Surrogate-model predictions for real and hypothetical materials (not simulated directly):

Pm-3m YPd3(111) on F-43m BP(110), fit 3 by ML-r2SCAN+rVV10 with HSE06 band edges (remark: this method failed a lab check) → Φ_Bn 1.31 eV
C2/m As2Te3(100) on P21/m PbTi3O7(100) by ML-r2SCAN+rVV10 with HSE06 band edges → VBO (As₂Te₃ relative to PbTi₃O₇) 1.08 eV
ScCo(111) in Cmcm, No. 63 by ML-r2SCAN+rVV10 → vacuum work function 3.96 eV
Mn₂Si₇GeN₁₂ in P4₂/mnm, No. 136 by ML-r2SCAN and HSE06 → clamped-ion dielectric permittivity ε(∞) 4.31
In0.375Ga0.625As0.125Sb0.875/AlSb on In0.25Al0.75Sb(001) by ML-HSE06 with spin–orbit coupling (remark: this method failed a lab check) → CBO (AlSb relative to In₀.₃₇₅Ga₀.₆₂₅As₀.₁₂₅Sb₀.₈₇₅) 0.84 eV
PrSbS in P4/nmm, neutral S vacancy, S-rich by ML-r2SCAN+rVV10 → energy of formation 4.08 eV
bilayer HgZnAsBr by ML-r2SCAN+rVV10 (remark: this method failed a lab check) → work of separation 0.343 J m⁻²
CoSi₂(111) contact to MoSSe monolayer (Se side down) by ML-r2SCAN+rVV10 → unrelaxed interfacial cleavage energy 0.39 J m⁻²